These calculated values have been blurred a little, so none is exact

According to approximate HSE06, the Mg-Mg pair (Mg_{Hf}–Mg_{Hf}) in hafnium(IV) oxide (Pca21, orthorhombic) (remark: Mg_Hf–Mg_Hf(-4) may not be converged) has a transition level below conduction band (-2/-4) of 4.53 eV.